Compound & Symmetry & Method & Elastic stiffness constant C13 [GPa] \\
\hline
Sr₂Rh₄CuS₃ & P-4m2 & ML-DFT (r2SCAN) & 97 \\
Ga14Cu3Si8Ag3 & P1 & ML-DFT (r2SCAN) & 52 \\
Ra2MoO3F4 & Cc & ML-DFT (r2SCAN) & 40 \\
YPt9Ge2 & P4/mmm & ML-DFT (r2SCAN) & 180 \\
Sn₃Sb₂Te₂ & C2/m & ML-r2SCAN+rVV10 & 25 \\
Hf₂V₄Cu₂Rh₂O₁₇ & P-1 & ML-r2SCAN+U & 102 \\
Ca₄Cu₃Ge₄Pt & Cmcm & ML-DFT (r2SCAN) & 49 \\
Sc₈TaMnCu₉Ni & P4/mmm & ML-DFT (r2SCAN) & 84 \\